## orthorhombic InGaTeS2 (space group Cmc21), (110) surface plane
ML-r2SCAN+rVV10 results
VBM depth below vacuum: 6.04 eV

## rhombohedral CdGaSbTe (space group R3m), (11-20) surface plane
ML-DFT-r2SCAN results
VBM depth below vacuum: 5.08 eV

## hexagonal scandium aluminate (space group P63cm), (11-20) surface plane
ML-DFT-r2SCAN results
VBM depth below vacuum: 6.60 eV

## monoclinic AlSb2Se (space group C2/m), (20-1) surface plane
ML-r2SCAN+rVV10 results
VBM depth below vacuum: 4.80 eV

## tetragonal CaInAsS (space group P-4m2), (001) surface plane
ML-r2SCAN+rVV10 results
VBM depth below vacuum: 4.89 eV

## rhombohedral MgGaAsTe (space group R3m), (11-20) surface plane
ML-r2SCAN+rVV10 results
VBM depth below vacuum: 5.27 eV

## HgZn4Te5 (space group P21), (100) surface
ML-r2SCAN+rVV10 results
VBM depth below vacuum: 5.39 eV

## orthorhombic GeSi2Se6 (space group Ibam), (121) surface plane
ML-r2SCAN+rVV10 results
VBM depth below vacuum: 5.85 eV

## triclinic MgIn14SnO24 (space group P-1), (010) surface plane
ML-r2SCAN+rVV10 results
VBM depth below vacuum: 6.30 eV

## orthorhombic NaSrBr3 (space group Amm2), (031) surface plane
ML-DFT-r2SCAN results
VBM depth below vacuum: 6.83 eV

## (BrO2)W2F13 (space group P-1), (011) surface
ML-r2SCAN+rVV10 results
VBM depth below vacuum: 9.81 eV

## trigonal RbAu3S2 (space group P-3m1), (0001) surface plane
ML-DFT-r2SCAN results
VBM depth below vacuum: 3.99 eV

## monoclinic CsVO2(SeO3) (space group P21), (10-1) surface plane
ML-r2SCAN+rVV10 results
VBM depth below vacuum: 6.58 eV

## orthorhombic Ba2BiInSe5 (space group Cmc21), (010) surface plane
ML-DFT-r2SCAN results
VBM depth below vacuum: 5.56 eV

## cubic ordered Rb3NbTe1.6Se2.4 (space group F-43m), (331) surface plane
ML-r2SCAN+rVV10 results
VBM depth below vacuum: 3.97 eV

## orthorhombic KCa2BiO5 (space group Immm), (001) surface plane
ML-DFT-r2SCAN results
VBM depth below vacuum: 3.93 eV